At the ML-r²SCAN with HSE06's shift level, a-Sr31.6Si12.3O56.1 (remark: a learned potential made the glass; this method failed a lab check) shows a predicted Tauc gap of 4.88 eV. At the ML-r²SCAN with HSE06's shift level, a-Si13.2Hf10.4Sc9.7Zn2.5O64.2 (remark: a learned potential made the glass; this method failed a lab check) shows a predicted Tauc gap of 5.81 eV. According to ML-r²SCAN with HSE06's shift, a-GeAsSe (atomic ratio Ge:As:Se = 14:66:20) (remark: a learned potential made the glass; this method failed a lab check) has a predicted Tauc gap of 0.92 eV. According to ML-r²SCAN with HSE06's shift, a-Si30.1Al4.5Zr2.6O43.9N18.8 (remark: a learned potential made the glass; this method failed a lab check) has a predicted Tauc gap of 4.36 eV. According to ML-r²SCAN with HSE06's shift, amorphous As37Ga47Se16 (remark: a learned potential made the glass; this method failed a lab check) has a predicted Tauc gap of 1.06 eV. At the ML-r²SCAN with HSE06's shift level, amorphous La67B24Al9 oxide (remark: a learned potential made the glass; this method failed a lab check) shows a predicted Tauc gap of 5.46 eV. At the ML-r²SCAN with HSE06's shift level, a-Hf24Mg18.9O37.7N19.4 (remark: a learned potential made the glass; this method failed a lab check) shows a predicted Tauc gap of 3.73 eV. According to ML-r²SCAN with HSE06's shift, a-Zr25.5Ta5.6Lu1.6O67.3 (remark: a learned potential made the glass; this method failed a lab check) has a predicted Tauc gap of 4.93 eV. At the ML-r²SCAN with HSE06's shift level, a-Hf24Sr14.1O62 (remark: a learned potential made the glass; this method failed a lab check) shows a predicted Tauc gap of 5.47 eV. According to ML-r²SCAN with HSE06's shift, a-Hf24.5Si6.1K5.4O64 (remark: a learned potential made the glass; this method failed a lab check) has a predicted Tauc gap of 5.66 eV. At the ML-r²SCAN with HSE06's shift level, a-GaSiSe (atomic ratio Ga:Si:Se = 5:51:44) (remark: a learned potential made the glass; this method failed a lab check) shows a predicted Tauc gap of 1.75 eV. According to ML-r²SCAN with HSE06's shift, amorphous As63Ga37 (remark: a learned potential made the glass; this method failed a lab check) has a predicted Tauc gap of 1.09 eV. According to ML-r²SCAN with HSE06's shift, a-Zn17.9Ga15.5W6.4O60.2 (remark: a learned potential made the glass; this method failed a lab check) has a predicted Tauc gap of 3.80 eV. According to ML-r²SCAN with HSE06's shift, a-GeSiTeSe (atomic ratio Ge:Si:Te:Se = 24:36:27:13) (remark: a learned potential made the glass; this method failed a lab check) has a predicted Tauc gap of 0.87 eV. At the ML-r²SCAN with HSE06's shift level, amorphous Ge10Se9Te81 (remark: a learned potential made the glass; this method failed a lab check) shows a predicted Tauc gap of 0.60 eV. At the ML-r²SCAN with HSE06's shift level, a-Mg29.8P11.6O58.7 (remark: a learned potential made the glass; this method failed a lab check) shows a predicted Tauc gap of 5.71 eV.